Surrogate-model predictions

4H-SiC, La<sub>Si</sub>–P<sub>C</sub> center | estimated HSE06 | pair binding energy ((La<sub>Si</sub>–P<sub>C</sub>)<sup>+2</sup> formed from La<sub>Si</sub><sup>+1</sup> + P<sub>C</sub><sup>+1</sup>, energy cost of separating the pair): -0.05 eV
alpha-quartz SiO<sub>2</sub>, P<sub>Si</sub>–Fe<sub>i</sub> center | ML-HSE06 (remark: shallow levels aren't counted) | (0/-1) charge transition level above the VBM: 5.8 eV
ferroelectric orthorhombic HfO<sub>2</sub>, K<sub>Hf</sub>–Si<sub>Hf</sub> center | ML-predicted HSE06 (remark: shallow levels aren't counted) | (-1/-3) charge transition level above the VBM: 2.04 eV
Si, As<sub>Si</sub>–Co<sub>i</sub> center | ML-predicted HSE06 (remark: shallow levels aren't counted) | (+2/+1) charge transition level above the VBM: 0.66 eV
ordered Hf<sub>0.5</sub>Zr<sub>0.5</sub>O<sub>2</sub> (space group Pc, monoclinic), Be<sub>Zr</sub>–Sc<sub>Hf</sub> center, ordered alloy structure | surrogate HSE06 | pair binding energy ((Be<sub>Zr</sub>–Sc<sub>Hf</sub>)<sup>-3</sup> formed from Be<sub>Zr</sub><sup>-2</sup> + Sc<sub>Hf</sub><sup>-1</sup>, energy cost of separating the pair): -0.16 eV
GaN, Te–vacancy pair moving on the N sublattice, q = -2 | ML-r²SCAN | migration barrier: 4.49 eV
monoclinic ZrO2 (space group P21/c), C on O's site next to Cu on Zr's site | ML-predicted HSE06 (remark: shallow levels aren't counted) | (+3/+2) charge transition level above the VBM: 2.43 eV
InGaZnO<sub>4</sub> (space group P2/m, monoclinic), F<sub>O</sub>–Zr<sub>Zn</sub> center, ordered alloy structure | ML-estimated HSE06 | pair binding energy (neutral defects, energy cost of separating the pair): -0.66 eV
beta-Ga<sub>2</sub>O<sub>3</sub>, Hf<sub>Ga</sub>–Hf<sub>Ga</sub> center | ML-predicted HSE06 | pair binding energy (Fermi energy at mid-gap, energy cost of separating the pair): -0.32 eV
α-Al<sub>2</sub>O<sub>3</sub>, Sr<sub>Al</sub>–F<sub>i</sub> center | estimated HSE06 (remark: shallow levels aren't counted) | (-1/-2) charge transition level above the VBM: 2.47 eV
ZnO, Al<sub>Zn</sub>–Sb<sub>Zn</sub> center | ML-HSE06 | pair binding energy (Fermi energy at the valence band edge, energy cost of separating the pair): -1.27 eV
c-In<sub>2</sub>O<sub>3</sub>, In<sub>O</sub>–Cr<sub>i</sub> center | ML-predicted HSE06 | pair binding energy (neutral defects, energy cost of separating the pair): 1.95 eV
AlN, As dopant on a N site neighboring vanadium in an interstitial position | ML-predicted HSE06 (remark: shallow levels aren't counted) | (0/-1) charge transition level above the VBM: 5.21 eV